These calculated values have been blurred a little, so none is exact

approximate HSE06 predicts that a Mn atom occupying a Ga site paired with a V_Ga vacancy in wurtzite GaN has a binding energy (positive if they attract) (Mn_Ga(+1) + v_Ga(0) → Mn_Ga–v_Ga(+1)) of 0.91 eV.

approximate HSE06 predicts that hafnium on the germanium site next to phosphorus at a germanium site in quartz-type GeO2 (remark: the host may rearrange around Hf_Ge–P_Ge(-1); the host may rearrange around P_Ge(-1)) has an equilibrium binding energy at the conduction band's bottom of 0.96 eV.